Estimated by a model fitted to DFT

monoclinic HfO2, Mn on Hf's site next to interstitial H by ML-estimated HSE06 → binding energy for Mn_Hf(-2) + H_i(+1) → Mn_Hf–H_i(-1) 1.04 eV